orthorhombic Ho3AlO6 (Cmc21, No. 36) by ML-r2SCAN => vm 3.41 km/s
trigonal AcMo(PO4)2 (P-3, No. 147) by ML-r²SCAN+U => ν 0.204
orthorhombic Y2CuTe (Cmcm, No. 63) by ML-r2SCAN => real part ε1 of the complex permittivity for 633 nm light -1.5
orthorhombic AlCuN2 (Pna21, No. 33) by ML-r2SCAN => saturation magnetization 0.031 T